Estimates, from a fitted model

For each compound: ML-estimated Debye temperature θ_D [K]; ML-estimated volume per atom [Å^3]
Ge₂₀Te₇ is 218 24
Li2Pd3Ga is 275 13.8
LaCu0.9215Pd0.0485Sb2 is 232 25
V₀.₁₂Ti₀.₈₈ is 325 17.1
Os₀.₆₄Pt₀.₃₆ is 401 14.3
As₁₄Ba₈Ni₆Sr₃Ti₂ is 231 25
C₂Co₁₅O₁₅ is 465 10.0
GePdPr is 245 21
Ga₃Mo₅ is 435 15.0
Ag₂O₇Os₂ is 251 12.7
Mo₀.₂₇Re₀.₇₃ is 355 14.9
Y3Si4Ge13 is 339 19.8
Mo₀.₃Mn₀.₇ is 429 13.1
Nd₀.₀₁ScSn₀.₉₉Pd₂ is 277 17.3
Fe₂₃O₆ (Fm3̄m) is 313 11.4
AlCsSr is 123 50